Estimates, from a fitted model

compound | ML-estimated band gap E_g [electron-volts]
NaS7Sc3Si = 2.38
B8Ca12Ge17O58 = 5.46
Zn2.7Cd0.3P2 = 1.24
Rb2Ga2P2S8.73Se0.27 = 3.11
Ba2InScTe5 = 1.23
Cd0.33Hg0.67Cr2Se4 = 0.80
KDyS1.98Se0.02 = 3.77
Lu0.2Yb0.8TlSe2 = 1.17
RbFe2Sb2 = 0.34
Ca2O6SrTe = 4.12
O0.4C3.6Se3Br4 = 2.20
Ag2Br4Pd = 1.65
Cs3LiSn3Te8 = 0.91
Ba2.55Ca0.45Ru2O7 = 0.32
AuNaS2 = 1.59
Nd3O7Sb = 4.44